- V3Si(100) (Pm-3n)/ZrC(100) (Fm-3m) junction: ML-r2SCAN+rVV10 contact potential -0.14 eV